Estimated by a model fitted to DFT

formula & functional & remark & ideal work of separation [J/m2] \\
\hline
Fm-3m PbSe(100) on R-3m Sb2Te3(0001) & ML-estimated r2SCAN+rVV10 & - & 0.31 \\
NbSe2(0001) (P6_3/mmc) deposited on W(110) (Im-3m) & ML-estimated r2SCAN+rVV10 & - & 2.05 \\
MoSi2(101) (I4/mmm) deposited on WC(10-10) (P-6m2) & ML-estimated r2SCAN+rVV10 & - & 3.8 \\
Os(0001) on KCl(110) (rock salt structure) & ML-estimated r2SCAN+rVV10 & this method failed a lab check: a work of adhesion's change between two substrates & 0.58 \\
Im-3m Nb(110) on Fm-3m NdTe(100) & ML-estimated r2SCAN+rVV10 & - & 2.03 \\
P4/nmm ThOS(001) on P4/nmm PrOI(001) & ML-estimated r2SCAN+rVV10 & - & 0.48 \\
Im-3m Na(111) on Fdd2 Au2O3(010) & ML-estimated r2SCAN+rVV10 & this method failed a lab check: work of separation & 3.77 \\
NbRh3(100) (Pm-3m) deposited on SrRuO3(010) (Pnma) & ML-estimated r2SCAN+rVV10 & - & 4.6 \\
Rh(111) (Fm-3m) deposited on W5Si3(110) (I4/mcm) & ML-estimated r2SCAN+rVV10 & - & 5.14 \\
La-terminated La2SiO5(010) (X1 oxyorthosilicate type) covered by Co(0001) & ML-estimated r2SCAN+rVV10 & this method failed a lab check: a work of adhesion's change between two substrates & 1.16 \\
PdSi(101) (Pnma) deposited on Po(100) (Pm-3m) & ML-estimated r2SCAN+rVV10 & - & 1.16 \\
LaPd3(100) (Pm-3m) deposited on Cu3Al(021) (Pmmn) & ML-estimated r2SCAN+rVV10 & - & 3.24 \\
CuAu(001) (P4/mmm) deposited on GaP(100) (F-43m) & ML-estimated r2SCAN+rVV10 & this method failed a lab check: work of separation & 2.49 \\
ZrMo2(110) (Fd-3m) deposited on RuAl(110) (Pm-3m) & ML-estimated r2SCAN+rVV10 & - & 4.59 \\
HfSiO4(101) (zircon type) covered by Al(001) & ML-estimated r2SCAN+rVV10 & this method failed a lab check: a work of adhesion's change between two substrates & 1.21 \\
Li2S(110) (Fm-3m) deposited on MoO3(100) (Pnma) & ML-estimated r2SCAN+rVV10 & - & 0.59 \\
LuPd(100) (Pm-3m) deposited on TaTe4(100) (P4/mcc) & ML-estimated r2SCAN+rVV10 & - & 2.19 \\
CoGe2(201) (Cmce) deposited on VIr3(110) (Pm-3m) & ML-estimated r2SCAN+rVV10 & - & 4.26 \\
MnAs(10-10) (P6_3/mmc) deposited on TaN(10-11) (P-6m2) & ML-estimated r2SCAN+rVV10 & - & 2.53 \\
LaZn5(10-10) (P6/mmm) deposited on VIr3(100) (Pm-3m) & ML-estimated r2SCAN+rVV10 & - & 4.36 \\
TaN(100) (Fm-3m) deposited on HfTe3(001) (P2_1/m) & ML-estimated r2SCAN+rVV10 & - & 1.23 \\
MoP(10-10) (P-6m2) deposited on SrZnF4(101) (I4_1/a) & ML-estimated r2SCAN+rVV10 & this method failed a lab check: work of separation & 0.77 \\
BaF2(110) (Fm-3m) deposited on LuTaO4(11-1) (P2/c) & ML-estimated r2SCAN+rVV10 & - & 0.67 \\
P63/mmc Be(0001) on P42/mmc PtS(110) & ML-estimated r2SCAN+rVV10 & this method failed a lab check: work of separation & 2.15 \\
Ce(111) on LiGaO2(010) (β-NaFeO2 structure) & ML-estimated r2SCAN+rVV10 & this method failed a lab check: a work of adhesion's change between two substrates & 2.24 \\
MnPt(001) (P4/mmm) deposited on OsSi(110) (P2_13) & ML-estimated r2SCAN+rVV10 & this method failed a lab check: work of separation & 3.91 \\
FeAl3Si2(001) (Pbcn) deposited on BaNb4O6(100) (P4/mmm) & ML-estimated r2SCAN+rVV10 & - & 2.97 \\
RuGe(110) (P2_13) deposited on SrF2(110) (Fm-3m) & ML-estimated r2SCAN+rVV10 & - & 0.4 \\
Pm-3m NbIr3(100) on P-3m1 Ni2In3(0001) & ML-estimated r2SCAN+rVV10 & - & 3.46 \\
TiAl(001) (P4/mmm) deposited on ZrW2(111) (Fd-3m) & ML-estimated r2SCAN+rVV10 & - & 5.76 \\
SrSn(111) (Cmcm) deposited on HfRu(100) (Pm-3m) & ML-estimated r2SCAN+rVV10 & - & 3.19 \\
YB12(111) (Fm-3m) deposited on Ta5N6(0001) (P6_3/mcm) & ML-estimated r2SCAN+rVV10 & - & 4.1 \\